Estimated by a model fitted to DFT

{"compound": "InGaZnO₄", "space_group": "P2/m", "system": "complex formed by gallium-site tin and gallium-site germanium, ordered alloy phase", "method": "ML-predicted HSE06", "association energy for Ge_Ga⁺ + Sn_Ga⁺ -> (Ge_Ga–Sn_Ga)²⁺ (> 0 is attractive) [eV]": -0.38}
{"compound": "monoclinic HfO2", "space_group": "P21/c", "system": "Sc on Hf's site next to interstitial vanadium (V, which isn't a vacancy)", "method": "ML-HSE06", "remark": "shallow levels aren't counted", "(-/2-) charge transition level above the VBM [eV]": 5.16}
{"compound": "wurtzite AlN", "system": "complex formed by aluminum-site tungsten and aluminum-site hafnium", "method": "ML-predicted HSE06", "association energy for Hf_Al⁺ + W_Al⁻ -> (Hf_Al–W_Al)⁰ (> 0 is attractive) [eV]": 1.25}
{"compound": "zinc-blende GaAs", "space_group": "F-43m", "system": "Cu on Ga's site next to interstitial Be", "method": "surrogate HSE06", "association energy for Cu_Ga²⁻ + Beᵢ²⁺ -> (Cu_Ga–Beᵢ)⁰ (> 0 is attractive) [eV]": 1.89}
{"compound": "zinc-blende Si₀.₅Ge₀.₅", "space_group": "F-43m", "system": "complex formed by the cobalt interstitial and silicon-site boron, ordered alloy phase", "method": "surrogate HSE06", "association energy for neutral pair from neutral constituents (> 0 is attractive) [eV]": 1.53}
{"compound": "rutile GeO₂", "space_group": "P4₂/mnm", "system": "complex formed by a vacancy on the germanium sublattice and germanium-site calcium", "method": "ML-HSE06", "association energy for Ca_Ge⁺ + V_Ge⁰ -> (Ca_Ge–V_Ge)⁺ (> 0 is attractive) [eV]": 2.77}
{"compound": "wurtzite ZnO", "system": "complex formed by a zinc self-interstitial and zinc-site tin", "method": "surrogate HSE06", "remark": "shallow levels aren't counted", "(4+/2+) charge transition level below the CBM [eV]": 1.08}
{"compound": "monoclinic ZrO₂", "system": "complex formed by zirconium-site tungsten and zirconium-site aluminum", "method": "surrogate HSE06", "association energy for Al_Zr⁻ + W_Zr⁻ -> (Al_Zr–W_Zr)²⁻ (> 0 is attractive) [eV]": -0.07}